Predictions of a model fitted to DFT for real and hypothetical materials:

compound	space group	method	result
CsAg<sub>2</sub>Sr<sub>6</sub>(BO<sub>3</sub>)<sub>5</sub>	C2, #5	ML-r²SCAN	vib. free energy (100 K) 75 meV per atom
Sr2Ce2TiPN7	P63/mmc	ML-r²SCAN	predicted E<sub>g</sub> (direct) 0.9 eV